Note: every value here is a machine-learned estimate of the named method's result; none was calculated or measured. Some random noise has been added.

For a system consisting of the Li-on-Be substitution directly beside an extra S atom between lattice sites in BeO (P63mc), the ML-predicted HSE06 defect binding energy (pair and separate parts all uncharged, positive means bound) is 2.7 eV.
Turning to SnO (P4/nmm) with one Zn atom in place of a host Sn atom sitting right next to Mg occupying one Sn site, the ML-predicted HSE06 pairing energy (isolated neutral defects minus neutral pair, positive if bound) amounts to about 0.6 eV.
The ML-predicted r2SCAN number for the segregation energy (negative when the best interface site is more stable than a site inside the semiconductor) of one As atom in place of a host Si atom at the SiGe(001) face beneath a layer of Rh2Si (Co2Si type) (remark: an idealized interface) is -1.2 eV.
With ML-predicted HSE06, the defect-pair binding energy for As substituting for O with N occupying one O site as its nearest neighbour in tetragonal SrTiO3 (remark: all defects neutral) is about 1.1 eV.
The entry for interstitial Sc held at a cluster of one Ge substituted next to a vacancy in silicon records the ML-predicted HSE06 trapping energy (energy released when the neutral cluster binds one more neutral interstitial) as about 3.19 eV.
The value we adopt for the ML-predicted HSE06 pair binding strength (energy by which the neutral pair lies below its separate neutral constituents) of an interstitial Hf atom and the N_C substitutional defect on neighbouring sites in C is about 4.7 eV.
Within the ML-predicted HSE06 approximation, the binding energy for Sb on the O sublattice in the first coordination shell of a single vanadium interstitial in La2O3 (remark: all defects neutral) takes the value 3.7 eV.
The best-site segregation energy for the amorphous TiO2/Si(001) interface with a single C atom replacing Si (remark: an idealized interface; a learned potential made the glass), according to ML-predicted r2SCAN, is about -1.2 eV.
